Neither calculated nor measured, every value below is a machine-learned model's estimate of what the named method would find. Some random noise has been added.

According to ML-predicted r2SCAN+rVV10, the relaxed separation work for Bi(0001) on TiSi2(010) (C49 structure) with an amount of C equivalent to 0.86 ML between them (remark: this method has passed no lab check, and failed one on pairs that react) equals 0.8 J/m2.
For reference, the ML-predicted r2SCAN+rVV10 relaxed work of adhesion for the Ni(001)-on-SiC(110) (zinc blende structure) interface carrying 9.3e14 N atoms per square centimetre (remark: this method failed its lab check) is 2.7 J/m2.
ML-predicted r²SCAN | the NiAl(110)/WSi2(001) (molybdenum disilicide type) junction incorporating Cl impurities at 6.1e14 cm⁻² (remark: not checked against measurements) | relaxed separation work (lower of the values for leaving the impurity on the film or on the substrate) | about 0.1 J/m2
The ML-predicted r²SCAN value of the relaxed separation work (lower of the values for leaving the impurity on the film or on the substrate) for Ir(111)/O-terminated PtCoO2(0001) (delafossite type) with 3/4 ML of B between film and substrate (remark: not checked against measurements) is 3.68 J/m2.
The ML-predicted r2SCAN+rVV10 prediction for the impurity-modified work of separation of the W(110)/Hf-terminated HfB2(0001) (aluminium diboride type) interface with 3.5e14 F atoms per square centimetre (remark: this method has passed no lab check, and failed one on pairs that react) is about 2.54 J/m2.
For a system consisting of the Pt(111)/YF3(010) (β-YF3 type) interface after the addition of 9.9e14 O atoms per square centimetre (remark: this method failed a lab check: a work of adhesion's change between two substrates), the ML-predicted r2SCAN+rVV10 relaxed interfacial work of separation is 0.3 J/m2.
The relaxed separation work (lower of the values for leaving the impurity on the film or on the substrate) that ML-predicted r2SCAN+rVV10 assigns to the Ta(110)/MgO(110) (rock salt type) interface after the addition of H at 0.82 monolayer coverage (remark: this method failed a lab check: a work of adhesion's change between two substrates) is 1.5 J/m2.
For Mo(110) on Mo2N(001) (anti-anatase type) with 6.5 atoms of Zr per square nanometre trapped beneath the film (remark: this method has passed no lab check, and failed one on pairs that react), ML-predicted r2SCAN+rVV10 gives the separation energy per unit area (after relaxation, impurity kept on the side that minimizes the energy) as 2.86 J/m2.
Within ML-predicted r2SCAN+rVV10, the interfacial work of separation for the Ni(001)/Ta-terminated TaN(0001) (ε-TaN structure) interface after the addition of F at a coverage of 0.33 ML (remark: this method has passed no lab check, and failed one on pairs that react) comes to 2.35 J/m2.
For a system consisting of WO3(001) (monoclinic tungsten trioxide type) covered first with 4.6e14 O atoms per square centimetre and then with Co(0001) (remark: not checked against measurements), the ML-predicted r²SCAN relaxed interfacial work of separation is 0.54 J/m2.
As for a layer of Ga(010) on a substrate of W2C(111) (ζ-Fe2N type) with N at a coverage of 0.93 ML sandwiched between them (remark: this method has passed no lab check, and failed one on pairs that react), the work of separation with ML-predicted r2SCAN+rVV10 comes out at 2.0 J/m2.
